Estimates, from a fitted model

# ML-estimated Debye temperature Θ_D [K]
LaAu3 160
PrP2Ir3 300
LaCu2P2 340
Zr0.98Ti0.02S2O6 310
Im-3 Ba0.85Rh0.6Ir3.4As12 310
ZnNiSe 260
EuCo0.2Fe0.8 160
P63/mmc F2 160
NaLaGa4S8 270
V0.9Hf0.1 330
Hf2As 260
P-6m2 ZrSe 400
TaPb0.9Eu0.1S2 170
O2Ru0.93Ti0.07 560
B0.1H13C8.9 310
Li2Pt2.85C0.15B 240
YbCr2 270
I4mm LaB3Ir 430
Ca2O 340
NaC4N4H2 220
ZrScHg2 230
LaSr0.2Ba0.8ZnO4 370
P63/mcm Ti4.21Zr0.79Sn3 330
CuZn2VS4 320
CoSF 380
YCu2Sb2Se2O4 260
Cu2FSe4 200
Lu3Te4 180
I222 SrAg2SnSe4 160
MgOs2 310
Bi2P3S9 210
Ni0.11Pt0.89 260